# Machine-learning estimates for known or invented materials

Sn3TeSe2 (space group Cmc21); ML-HSE06 hybrid DFT; estimated smallest direct gap: 1.06 eV
MgCd4O5 (space group No. 87); ML-r2SCAN meta-GGA; estimated smallest direct gap: 1.39 eV